Surrogate-model predictions for possibly hypothetical materials (not first-principles results):

| compound | symmetry | method | ε_∞ (HSE06) |
|---|---|---|---|
| Hg2ZnCaAsS11 | Pc | ML-HSE06, on the structure from r2SCAN+rVV10 | 5.43 |